Learned estimates of DFT results

| crystal | symmetry | method | result |
|---|---|---|---|
| Na₃SiTe₃ | P2₁/c | ML-r²SCAN | ion-clamped dielectric constant (r²SCAN) 5.31 |
| Cd3MgS4 | I-42m | ML-HSE06, on the structure from r²SCAN | optical dielectric constant ε_∞ calculated with HSE06 4.75 |
| Y₂CaS₄ | I-42d | ML-HSE | electronic part of the relative permittivity (ε_el) 6.31 |
| AlKGeSbAs | P2₁/m | ML-HSE06, on the structure from r²SCAN+rVV10 | optical dielectric constant ε_∞ calculated with HSE06 9.1 |